| Crystal | Method | Remark | Density [g/cm³] |
|---|---|---|---|
| silicon boron oxynitride glass (Si₀.₈₆B₀.₁₄O₀.₉₀₅N₀.₆₈₃) | ML-r2SCAN+rVV10 | a learned potential made the glass | 2.54 |
| glassy Fe₀.₇₇Hf₀.₁₉C₀.₀₄ | ML-DFT-r2SCAN | a learned potential made the glass | 9.60 |
| titanium lanthanum hafnium oxynitride glass (Ti₀.₅₃La₀.₃Hf₀.₁₇O₀.₉₈₄N₀.₅₇₈) | ML-r2SCAN+rVV10 | a learned potential made the glass | 5.89 |
| Sb₀.₃₇Se₀.₃₄As₀.₂₉ glass | ML-r2SCAN+rVV10 | a learned potential made the glass | 5.34 |
| Al₀.₈₃Ta₀.₁₄Sc₀.₀₃Ox glass | ML-r2SCAN+rVV10 | a learned potential made the glass | 4.25 |
| Si₀.₈₂Nb₀.₁₈Ox glass | ML-r2SCAN+rVV10 | a learned potential made the glass | 2.57 |
| Al₀.₈₄Si₀.₀₉Y₀.₀₇Ox glass | ML-r2SCAN+rVV10 | a learned potential made the glass | 3.27 |
| Zr₀.₅₉Al₀.₄₁O₁.₇₉ glass | ML-r2SCAN+rVV10 | a learned potential made the glass | 4.71 |
| P₀.₃₄Ge₀.₃₃Nb₀.₂₅Se₀.₀₈ glass | ML-r2SCAN+rVV10 | a learned potential made the glass | 5.44 |
| amorphous La62Zr22B16 oxide | ML-r2SCAN+rVV10 | a learned potential made the glass | 5.74 |
| silicon magnesium oxynitride glass (Si₀.₈₄Mg₀.₁₆O₀.₂₆₃N₁.₀₅₁) | ML-r2SCAN+rVV10 | a learned potential made the glass | 2.94 |
| amorphous Hf75Al20La5 oxide | ML-r2SCAN+rVV10 | a learned potential made the glass | 8.36 |
| Hf₀.₇Ta₀.₁₅La₀.₁₅O₂ glass | ML-r2SCAN+rVV10 | a learned potential made the glass | 8.76 |
| Zn₀.₇₂Sn₀.₁₇Al₀.₁₁O₁.₂₃ glass | ML-r2SCAN+rVV10 | a learned potential made the glass | 5.57 |
| amorphous Zr44Sc37La19 oxide | ML-r2SCAN+rVV10 | a learned potential made the glass | 5.17 |
| Ta₀.₆₉Bi₀.₂₁Hf₀.₁O₂.₂₄ glass | ML-r2SCAN+rVV10 | a learned potential made the glass | 8.09 |
| BiLaOx glass (Bi:La = 67:33) | ML-r2SCAN+rVV10 | a learned potential made the glass | 7.46 |
| Se₀.₃₈Ga₀.₃₃Al₀.₂₉ glass | ML-r2SCAN+rVV10 | a learned potential made the glass | 4.25 |
| silicon lanthanum aluminum oxynitride glass (Si₀.₇₂La₀.₁₈Al₀.₁O₀.₈₁₇N₀.₆₉₆) | ML-r2SCAN+rVV10 | a learned potential made the glass | 3.65 |
| amorphous Cu74Ge26 | ML-DFT-r2SCAN | a learned potential made the glass | 8.08 |
| Si₀.₇₆Nb₀.₁₉Ti₀.₀₅Ox glass | ML-r2SCAN+rVV10 | a learned potential made the glass | 2.64 |
| glassy Fe₀.₃₅Ta₀.₂₉Co₀.₂₅La₀.₁₁ | ML-DFT-r2SCAN | a learned potential made the glass | 10.64 |
| P₀.₅₄Al₀.₃₄Hf₀.₁₂O₂.₁ glass | ML-r2SCAN+rVV10 | a learned potential made the glass | 3.20 |
| amorphous Al56B22Ca17Si5 oxide | ML-r2SCAN+rVV10 | a learned potential made the glass | 2.76 |